1. cesium strontium europium antimonide (Cs2SrEuSb2) (P-4m2): ML-r2SCAN and r2SCAN+rVV10 highest polar longitudinal optical phonon frequency 150 1/cm
2. barium strontium calcium selenide (BaSrCa2Se4) (Imma): ML-r2SCAN and r2SCAN+rVV10 highest polar longitudinal optical phonon frequency 239 1/cm
3. LiSmV4O12 (C2/c): ML-r2SCAN highest polar longitudinal optical phonon frequency 1064 1/cm
4. LaBiCu2O2Se2 (P4mm): ML-r2SCAN highest polar longitudinal optical phonon frequency 484 1/cm